Estimated by a model fitted to DFT

Formula & Method & Remark & Work of separation [J/m²] \\
\hline
bcc Cr (110) on top of cubic Nb₃Sn (110) & estimated r2SCAN+rVV10 & - & 3.96 \\
cubic C (111) on top of tetragonal MnF₂ (100) & estimated r2SCAN+rVV10 & - & 0.96 \\
hexagonal La (0001) on top of monoclinic Ta₂Se₃ (10-1) & estimated r2SCAN+rVV10 & - & 1.72 \\
cubic FeNi₃ (100) on top of cubic BaTe (100) & estimated r2SCAN+rVV10 & this method failed a lab check: work of separation & 1.39 \\
Pd (111) on N-terminated Ta₂N (−12−11) (ε-Fe2N structure) & estimated r2SCAN+rVV10 & this method has passed no lab check, and failed one on pairs that react & 3.92 \\
Pm-3n Nb3Ge(100) on Pm-3m ZrRh3(100) & estimated r2SCAN+rVV10 & - & 5.43 \\
orthorhombic Gd₃GaO₆ (110) on top of cubic Y₂Ti₂O₇ (100) & estimated r2SCAN+rVV10 & - & 1.42 \\
tetragonal MnF₂ (110) on top of trigonal MgAl₂C₂ (10-11) & estimated r2SCAN+rVV10 & - & 0.97 \\
orthorhombic YF₃ (010) on top of chalcopyrite-type ZnSnSb₂ (100) & estimated r2SCAN+rVV10 & - & 0.19 \\
hexagonal Ti (10-11) on top of α-W (100) & estimated r2SCAN+rVV10 & - & 6.06 \\
L12 TmIn₃ (111) on top of cubic PbTe (100) & estimated r2SCAN+rVV10 & this method failed a lab check: work of separation & 0.85 \\
tetragonal WSi₂ (001) on top of cubic MgSe₂ (100) & estimated r2SCAN+rVV10 & this method failed a lab check: work of separation & 1.24 \\
Fm-3m YSb(100) on Cmce LaOS(110) & estimated r2SCAN+rVV10 & this method failed a lab check: work of separation & 0.79 \\
I4/mmm In(001) on Fm-3m ErAs(100) & estimated r2SCAN+rVV10 & - & 0.84 \\
pyrochlore Bi₂Ru₂O₇ (110) on top of face-centered cubic Ni (100) & estimated r2SCAN+rVV10 & - & 2.54 \\
hexagonal Dy (0001) on top of rhombohedral KHoS₂ (0001) & estimated r2SCAN+rVV10 & this method failed a lab check: work of separation & 1.02 \\